Surrogate-model predictions

film of LaCd (110) [Pm3̄m] on RbSmS₂ (101̄4) [R3̄m] | ML-estimated r2SCAN+rVV10 (remark: this method failed a lab check: work of separation) | separation work 1.1 J m-2
film of SrZrN₂ (101̄4) [R3̄m] on ZnAl₂S₄ (110) [Fd3̄m] | ML-estimated r2SCAN+rVV10 | separation work 0.9 J m-2
film of PdAs₂ (100) [Pa3̄] on Y₂C (0001) [R3̄m] | ML-estimated r2SCAN+rVV10 | separation work 3 J m-2
film of ErNiSb (110) [F4̄3m] on CdTe (110) [F4̄3m] | ML-estimated r2SCAN+rVV10 | separation work 1.5 J m-2